Learned estimates of DFT results for materials that may not exist (not simulated directly):

Calculations on a Pd3S(001) contact on MgO(100) with ML-r2SCAN+rVV10 with HSE06 band edges (remark: this method failed a lab check) yield a hole barrier of 2.9 eV.

Calculations on P63/mmc Ti(10-11) on F-43m ScPtSb(110) with ML-r2SCAN+rVV10 with HSE06 band edges (remark: this method failed a lab check) yield a hole barrier of 0.0 eV.

Calculations on a Ni3S2(01-12) contact on CaS(100), lattice match 2 with ML-r2SCAN+rVV10 with HSE06 band edges (remark: this method failed a lab check) yield a hole barrier of 1.8 eV.

Calculations on a ScRh3(111) contact on cubic GeTe(111) with ML-r2SCAN+rVV10 with HSE06 band edges (remark: this method failed a lab check) yield a hole barrier of 0.1 eV.

With ML-r2SCAN+rVV10 with HSE06 band edges, we obtain for a Fe(110) contact on tetragonal ZrO2(001), lattice match 2 (remark: this method failed a lab check) a hole barrier of 4.5 eV.

Calculations on a Re(10-10) contact on Th3N4(0001) with ML-r2SCAN+rVV10 with HSE06 band edges (remark: this method failed a lab check) yield a hole barrier of 1.5 eV.

With ML-r2SCAN+rVV10 with HSE06 band edges, we obtain for a Cr3C2(001) contact on AlGaN2(100) [wurtzite (11-20)] (remark: this method failed a lab check) a hole barrier of 2.8 eV.

With ML-r2SCAN+rVV10 with HSE06 band edges, we obtain for a Pb(111) contact on Ge2ON2(100) (remark: this method failed a lab check) a hole barrier of 2.6 eV.

With ML-r2SCAN+rVV10 with HSE06 band edges, we obtain for a Ga(111) contact on B(11-20), lattice match 3 (remark: this method failed a lab check) a hole barrier of 0.2 eV.

Calculations on a TiN(100) contact on Ca2ZnN2(001) with ML-r2SCAN+rVV10 with HSE06 band edges (remark: this method failed a lab check) yield a hole barrier of 1.2 eV.

With ML-r2SCAN+rVV10 with HSE06 band edges, we obtain for Cmcm Pd3Te2(010) on I4/mmm La2O2Te(103), fit 4 (remark: this method failed a lab check) a hole barrier of 0.7 eV.

With ML-r2SCAN+rVV10 with HSE06 band edges, we obtain for a SiTe2(0001) contact on BaSi2O5(100) (remark: this method failed a lab check) a hole barrier of 1.5 eV.

With ML-r2SCAN+rVV10 with HSE06 band edges, we obtain for a Zr3AlN(010) contact on Li2Te(110) (remark: this method failed a lab check) a hole barrier of 2.2 eV.

With ML-r2SCAN+rVV10 with HSE06 band edges, we obtain for Cmcm TiSi2(021) on R-3c AlF3(0001) (remark: this method failed a lab check) a hole barrier of 7.2 eV.

With ML-r2SCAN+rVV10 with HSE06 band edges, we obtain for a Sr(10-11) contact on WO3(001) (remark: this method failed a lab check) a hole barrier of 2.5 eV.

Calculations on a NbP(001) contact on LiF(100) with ML-r2SCAN+rVV10 with HSE06 band edges (remark: this method failed a lab check) yield a hole barrier of 7.2 eV.